# ML estimates for known or invented materials

At the ML-r2SCAN+U and HSE06 level, Ra2VCd2IrO2F12 (space group P21) shows a static dielectric constant κ of 9.9. At the ML-r²SCAN level, tetragonal PrOF (space group P4/nmm) shows a static dielectric constant κ of 13.1. At the ML-r2SCAN+rVV10 level, orthorhombic Bi2GeSe5 (space group Cmc2_1) shows a static dielectric constant κ of 33.6. At the ML-r2SCAN+U level, Rb2NiF6 (space group Fm-3m) shows a static dielectric constant κ of 4.38. According to ML-r²SCAN, monoclinic Zn6Ba3Si4TeO20 (space group C2/m) has a static dielectric constant κ of 11.4. At the ML-r2SCAN+U and HSE06 level, trigonal Cu2AgNaO4 (space group P-3) shows a static dielectric constant κ of 9.6. At the ML-r2SCAN and r2SCAN+rVV10 level, monoclinic GeSeTe (space group P2_1/c) shows a static dielectric constant κ of 11.2. At the ML-HSE06 level, cubic B2Ge2O7 (space group Fd-3m) shows a static dielectric constant κ of 12.4. At the ML-r²SCAN level, tetragonal MoZrO5 (space group I4/mmm) shows a static dielectric constant κ of 21.1. According to ML-r²SCAN, monoclinic Y2Ba3O5Cl2 (space group C2/c) has a static dielectric constant κ of 17.6. According to ML-r2SCAN+U and HSE06, orthorhombic TaAsO4 (space group Cmcm) has a static dielectric constant κ of 28.1. At the ML-r2SCAN+U and HSE06 level, monoclinic TaTiRa2O6 (space group P2_1/m) shows a static dielectric constant κ of 29.2. At the ML-r2SCAN+U+rVV10 and HSE06 level, cubic Mn3SrNaBa3C3O10 (space group P2_13) shows a static dielectric constant κ of 11.8. At the ML-r2SCANh level, rhombohedral Sc2Te3 (space group R-3) shows a static dielectric constant κ of 21.4. At the ML-r2SCAN+U and HSE06 level, MgFeO(BO3) (space group P1) shows a static dielectric constant κ of 10.2. According to ML-r2SCAN and r2SCAN+rVV10, Sr12Te9SeS2 (space group P2/c) has a static dielectric constant κ of 10.8.